According to ML-DFT-r2SCAN, BiAg8 (space group Immm) has a reflectance at 550 nm of 72.2 %. At the ML-DFT-r2SCAN level, Y2Ge (space group Fd-3m) shows a reflectance at 550 nm of 48.2 %. According to ML-DFT-r2SCAN, Hf2W (space group I4/mmm) has a reflectance at 550 nm of 44.9 %. At the ML-DFT-r2SCAN level, Al12 Co1 Y4 (space group Im-3m, No. 229) shows a reflectance at 550 nm of 56.7 %.